Machine-learning estimates (not calculations)

With ML-DFT (r2SCAN), we obtain for tin dissolved at low concentration in bcc Ta an E_sol relative to the pure solute element of -0.36 eV.
With ML-DFT (r2SCAN), we obtain for a dilute Ge solute in Pt (Fm-3m) an E_sol relative to the pure solute element of -0.72 eV.
Calculations on silicon dissolved at low concentration in rhombohedral Sb (R-3m) with ML-r2SCAN+rVV10 yield an E_sol relative to the pure solute element of 0.69 eV.
Calculations on a dilute Hf solute in Mn (P4132) with ML-DFT (r2SCAN) yield an E_sol relative to the pure solute element of 0.09 eV.
Calculations on tin dissolved at low concentration in tetragonal Al (I4/mmm) with ML-DFT (r2SCAN) yield an E_sol relative to the pure solute element of 1.04 eV.
Calculations on rhodium dissolved at low concentration in hexagonal Zn (P6_3/mmc) with ML-DFT (r2SCAN) yield an E_sol relative to the pure solute element of -0.95 eV.
Calculations on manganese dissolved at low concentration in tetragonal P (I4/mmm) with ML-DFT (r2SCAN) yield an E_sol relative to the pure solute element of -0.37 eV.
Calculations on scandium dissolved at low concentration in face-centered tetragonal In with ML-DFT (r2SCAN) yield an E_sol relative to the pure solute element of -0.90 eV.
With ML-DFT (r2SCAN), we obtain for a dilute Ru solute in Rh (Fm-3m) an E_sol relative to the pure solute element of 0.11 eV.
With ML-r2SCAN+rVV10, we obtain for silver dissolved at low concentration in hexagonal C (P6_3/mmc) an E_sol relative to the pure solute element of 7.61 eV.
With ML-DFT (r2SCAN), we obtain for a dilute Cr solute in Mo (Im-3m) an E_sol relative to the pure solute element of 0.20 eV.